compound & space group & functional & cell volume per atom [Å³ per atom] \\
\hline
Ti₆CoAl₂ & P1 & ML-DFT-r2SCAN & 16.0 \\